Au(111)/PbO(001) (litharge structure) stack
functional: ML-r2SCAN+rVV10
remark: this method failed a lab check
adhesion energy Wad (capped at twice the metal's surface energy): 0.7 J/m2